Machine-learning estimates, not calculations

Crystal  Theory  Remark  Work of separation per unit area [J/m2]
α-Po(100) grown on tetragonal CuInSe2(101)  ML-estimated r2SCAN+rVV10  this method failed a lab check: work of separation  0.47
cubic YPt3(110) grown on cubic Ir(110)  ML-estimated r2SCAN+rVV10  -  4.42
tetragonal TiGa3(112) grown on cubic YIr2(110)  ML-estimated r2SCAN+rVV10  -  3.75
orthorhombic ZrSi(010) grown on L10 NbIr(100)  ML-estimated r2SCAN+rVV10  -  4.34
Pm-3m HoHg(100) on P21/c Ba2TiO4(10-1)  ML-estimated r2SCAN+rVV10  this method failed a lab check: work of separation  1.78
orthorhombic Pb2OClF(010) grown on kesterite Cu2ZnGeTe4(001)  ML-estimated r2SCAN+rVV10  -  0.38
B2 TiRe(111) grown on cubic NaF(100)  ML-estimated r2SCAN+rVV10  this method failed a lab check: work of separation  0.7
orthorhombic InI(111) grown on fluorite CaF2(111)  ML-estimated r2SCAN+rVV10  -  0.26